Output of a DFT surrogate.

With ML-r2SCAN+U, we obtain for La4Mg2Zn2Te5O5 (P21) a high-frequency dielectric constant ε∞ of 6.4. With ML-r2SCAN+rVV10, we obtain for HgZnBeSe3 (C2221) a heat of formation of -0.6 eV/atom. Calculations on amorphous Hf88Zr8Al4 oxide with ML-r2SCAN+rVV10 (remark: a learned potential made the glass) yield a material density of 9.0 g cm⁻³. Calculations on ZnTe(110) contacted by ZrCr2 with ML-r²SCAN yield an interfacial energy σ of 0.4 J/m2. With ML-r2SCAN+rVV10, we obtain for amorphous silicon boron oxynitride (B/(Si+B) = 0.21, N/(N+O) = 0.36) (remark: a learned potential made the glass) a material density of 2.4 g cm⁻³. With ML-r²SCAN, we obtain for the terbium cobalt gallium sulfide Tb3CoGaS7 (P63, hexagonal) (300 K) a lattice thermal conductivity without isotope scattering of 1.3 W/m-K. With ML-r²SCAN, we obtain for a dilute Ga solute in Ti (P63/mmc) a solution energy E_sol (elemental solute reference) of -1.1 eV. With ML-r2SCANh, we obtain for titanium oxide sulfate (C2/c, monoclinic) a high-frequency dielectric constant ε∞ of 3.6. Calculations on the iron gallium chromium oxide FeGaCrO6 (P-31c, trigonal) (300 K) with ML-r2SCAN+U yield a lattice thermal conductivity without isotope scattering of 5 W/m-K. With ML-DD-RSH-CAM, we obtain for a cesium vacancy (V_Cs) in cesium erbium mercury telluride CsErHgTe3 (Cmcm, orthorhombic) (remark: further charges may be stable; 4f levels left out) a (0/-) charge transition level above the VBM of 0.0 eV. With ML-r2SCAN+rVV10, we obtain for LuPd(110) [Pm-3m] deposited on P(010) [Cmce] (remark: this method failed a lab check) a work of separation per unit area of 1.5 J/m2. Calculations on the sodium titanium fluoride NaTiF4 (Pbcn, orthorhombic) (300 K) with ML-r2SCAN+U yield a lattice thermal conductivity without isotope scattering of 2.2 W/m-K.